Estimated by a model fitted to DFT

| compound | theory | remark | work of separation W_sep [J m-2] |
|---|---|---|---|
| CsAu (110) [Pm-3m]/ZrCoBi (110) [F-43m] interface | ML-estimated r²SCAN+rVV10 | - | 1.3 |
| V (110)/In2O3 (110) (bixbyite type) | ML-estimated r²SCAN+rVV10 | this method failed a lab check: a work of adhesion's change between two substrates | 4.1 |
| Fm-3m Ag(100) on Fd-3m ZrMo2(111) | ML-estimated r²SCAN+rVV10 | - | 3 |
| Cu3Al (021) [Pmmn]/WN (10-10) [P-6m2] interface | ML-estimated r²SCAN+rVV10 | - | 1.6 |
| In (101) [I4/mmm]/BeS (100) [F-43m] interface | ML-estimated r²SCAN+rVV10 | this method failed a lab check: work of separation | 0.7 |
| NiSi (011) [Pnma]/Pm (0001) [P63/mmc] interface | ML-estimated r²SCAN+rVV10 | - | 3.5 |
| Pd7Se2 (001) [P21/c]/BeTe (110) [F-43m] interface | ML-estimated r²SCAN+rVV10 | this method failed a lab check: work of separation | 1.2 |
| PdF4 (010) [Fdd2]/BaSiO3 (001) [P212121] interface | ML-estimated r²SCAN+rVV10 | - | 1 |
| RuAl (110)/γ-LiAlO2-structured LiAlO2 (100) | ML-estimated r²SCAN+rVV10 | this method failed a lab check: a work of adhesion's change between two substrates | 0.6 |
| R-3m Ba3P2O8(0001) on C2/c Nb2O5(100) | ML-estimated r²SCAN+rVV10 | - | 0.4 |
| Fe (110) [Im-3m]/TaIr3 (100) [Pm-3m] interface | ML-estimated r²SCAN+rVV10 | - | 5.4 |
| Ta2N (0001) [P-31m]/NiSb (0001) [P63/mmc] interface | ML-estimated r²SCAN+rVV10 | - | 4.5 |
| P4/mmm FePt(100) on I4/mcm CuAl2(101) | ML-estimated r²SCAN+rVV10 | - | 3.8 |
| Ti5Si3 (10-10) [P63/mcm]/GeTe (111) [Fm-3m] interface | ML-estimated r²SCAN+rVV10 | this method failed a lab check: work of separation | 2.7 |
| ErSb (100) [Fm-3m]/Ir2Si (100) [Pnma] interface | ML-estimated r²SCAN+rVV10 | - | 2.8 |
| Zr2Ni (110) [I4/mcm]/Na2Te (111) [Fm-3m] interface | ML-estimated r²SCAN+rVV10 | this method failed a lab check: work of separation | 1.2 |
| R-3m Sb(0001) on P6/mmm TiB2(10-11) | ML-estimated r²SCAN+rVV10 | - | 1.1 |
| YAg (110) [Pm-3m]/MgTi2O5 (001) [Cmcm] interface | ML-estimated r²SCAN+rVV10 | this method failed a lab check: work of separation | 2.3 |
| LaSn3 (111) [Pm-3m]/Ba3MgNb2O9 (0001) [P-3m1] interface | ML-estimated r²SCAN+rVV10 | this method failed a lab check: work of separation | 1.2 |
| GdSb (100) [Fm-3m]/CdAs2O6 (10-12) [P-31m] interface | ML-estimated r²SCAN+rVV10 | this method failed a lab check: work of separation | 1.9 |
| Sr3V2O8 (01-12) [R-3m]/LaGaO3 (100) [Pnma] interface | ML-estimated r²SCAN+rVV10 | - | 1.5 |
| P-1 HfZrO4(001) [baddeleyite (001)] on P42/nmc HfO2(001) | ML-estimated r²SCAN+rVV10 | - | 3.5 |
| Al2O3 (100) [C2/m]/NdOBr (001) [P4/nmm] interface | ML-estimated r²SCAN+rVV10 | - | 0.3 |
| Pm-3m Pd3Sn(111) on P4/mmm TiAl(101) | ML-estimated r²SCAN+rVV10 | - | 3.9 |
| Ta2C (0001) [P-3m1]/GaP (110) [F-43m] interface | ML-estimated r²SCAN+rVV10 | this method failed a lab check: work of separation | 3.3 |
| P63/mmc AuSn(0001) on P63/mmc Os(0001) | ML-estimated r²SCAN+rVV10 | - | 3.1 |
| Pm-3m TlBr(110) on I4mm BaSrTi2O6(100) [perovskite (110)] | ML-estimated r²SCAN+rVV10 | - | 0.6 |
| Mg(0001) on CaMoO4(112) (scheelite structure) | ML-estimated r²SCAN+rVV10 | this method failed a lab check: a work of adhesion's change between two substrates | 0.8 |
| CuSe2 (001) [Pnnm]/NbRh3 (100) [Pm-3m] interface | ML-estimated r²SCAN+rVV10 | - | 3.6 |
| FeSn (0001) [P6/mmm]/Be (0001) [P63/mmc] interface | ML-estimated r²SCAN+rVV10 | - | 3.5 |
| Li (110)/Hf-ended aluminium diboride-structured HfB2 (0001) | ML-estimated r²SCAN+rVV10 | this method has passed no lab check, and failed one on pairs that react | 2.2 |
| PtCoO2 (01-12) [R-3m]/IrSi (010) [Pnma] interface | ML-estimated r²SCAN+rVV10 | - | 3.3 |